Output of a DFT surrogate for possibly hypothetical materials (not first-principles results).

Calculations on tetragonal MgPt₂Pb₂ [I4/mmm] with ML-r2SCAN meta-GGA yield an energy of the lowest-lying plasmon of 12 eV. With ML-r2SCAN meta-GGA, we obtain for monoclinic TiTh₅N₄ [C2/m] an energy of the lowest-lying plasmon of 13 eV. With ML-r2SCAN meta-GGA, we obtain for tetragonal LaRhAgGa₂ [P4/nmm] an energy of the lowest-lying plasmon of 13 eV. Calculations on Pt5Al [P-62m] with ML-r2SCAN meta-GGA yield an energy of the lowest-lying plasmon of 24 eV. With ML-r2SCAN meta-GGA, we obtain for tetragonal Ni₄CoGa₅ [P4/mmm] an energy of the lowest-lying plasmon of 17 eV. Calculations on monoclinic LaAl₂CoGa₄ [P2₁/m] with ML-r2SCAN meta-GGA yield an energy of the lowest-lying plasmon of 14 eV. Calculations on orthorhombic Sc₆Ga₅ [Immm] with ML-r2SCAN meta-GGA yield an energy of the lowest-lying plasmon of 14 eV. With ML-r2SCAN meta-GGA, we obtain for orthorhombic GaCo₄Sn₂Ge₆Ir₃ [Pmn2₁] an energy of the lowest-lying plasmon of 19 eV. With ML-r2SCAN meta-GGA, we obtain for monoclinic Hf₇GaRh₆ [P2] an energy of the lowest-lying plasmon of 14 eV. With ML-r2SCAN meta-GGA, we obtain for La2Mg4Ga12GeAu4 [Immm] an energy of the lowest-lying plasmon of 13 eV. With ML-r2SCAN+rVV10, we obtain for monoclinic In₄Bi₂AsSe [P2/m] an energy of the lowest-lying plasmon of 14 eV. Calculations on tetragonal Tm₂CdGe₂ [P4/mbm] with ML-r2SCAN meta-GGA yield an energy of the lowest-lying plasmon of 15 eV. With ML-r2SCAN meta-GGA, we obtain for Zr3Rh4 [R-3] an energy of the lowest-lying plasmon of 12 eV. Calculations on LaMn3Al9AgPd6 [P-3] with ML-r2SCAN meta-GGA yield an energy of the lowest-lying plasmon of 15 eV. Calculations on orthorhombic PdAuIrLa [Pmmm] with ML-r2SCAN meta-GGA yield an energy of the lowest-lying plasmon of 12 eV. Calculations on Ca2Pt4ZnSb3 [P-4m2] with ML-r2SCAN meta-GGA yield an energy of the lowest-lying plasmon of 14 eV. Calculations on tetragonal HfBa₂InB [P4/mmm] with ML-r2SCAN meta-GGA yield an energy of the lowest-lying plasmon of 9 eV. With ML-r2SCAN meta-GGA, we obtain for trigonal Ti₅Mn₄ [P-31m] an energy of the lowest-lying plasmon of 12 eV. Calculations on Sr2Ga3Rh2Se4S3 [P21/m] with ML-r2SCAN meta-GGA yield an energy of the lowest-lying plasmon of 14 eV. With ML-r2SCAN meta-GGA, we obtain for hexagonal YPt₂Ga₉ [P6/mmm] an energy of the lowest-lying plasmon of 15 eV. With ML-r2SCAN meta-GGA, we obtain for monoclinic SrRhZnP₂ [Cm] an energy of the lowest-lying plasmon of 16 eV. Calculations on cubic Fe₄Ir₇Ge₆ [Im-3m] with ML-r2SCAN meta-GGA yield an energy of the lowest-lying plasmon of 22 eV. Calculations on trigonal VAg₂Pd₄S₈ [P-3m1] with ML-r2SCAN meta-GGA yield an energy of the lowest-lying plasmon of 19 eV. With ML-r2SCAN meta-GGA, we obtain for Ta5MgSn3 [P63/mcm] an energy of the lowest-lying plasmon of 19 eV. Calculations on cubic V₃Ir [Pm-3n] with ML-r2SCAN meta-GGA yield an energy of the lowest-lying plasmon of 12 eV. Calculations on cubic Ta₄SiSe₈ [F-43m] with ML-r2SCAN meta-GGA yield an energy of the lowest-lying plasmon of 21 eV. Calculations on orthorhombic Mg₆CuNi₅ [Cmmm] with ML-r2SCAN meta-GGA yield an energy of the lowest-lying plasmon of 14 eV. With ML-r2SCAN meta-GGA, we obtain for orthorhombic Sc₁₂Cu₃Sb₈Ru [I222] an energy of the lowest-lying plasmon of 16 eV. Calculations on trigonal ScHfNS [P-3m1] with ML-r2SCAN meta-GGA yield an energy of the lowest-lying plasmon of 18 eV. With ML-r2SCAN meta-GGA, we obtain for tetragonal Ti₁₀PdSb₅ [I422] an energy of the lowest-lying plasmon of 18 eV. Calculations on orthorhombic Mo₁₄GePd [Cmmm] with ML-r2SCAN meta-GGA yield an energy of the lowest-lying plasmon of 15 eV. With ML-r2SCAN meta-GGA, we obtain for RhPdIn5 [P4/mmm] an energy of the lowest-lying plasmon of 12 eV.